Machine-learning estimates, not calculations

crystal & space group & case & method & equilibrium binding energy at the host's own trapped hole's level [eV] \\
\hline
HfZrO4 & Pc & 1NN complex of Fe on the Hf sublattice with Na on the Hf sublattice, an ordered alloy & estimated HSE06 & 0.33 \\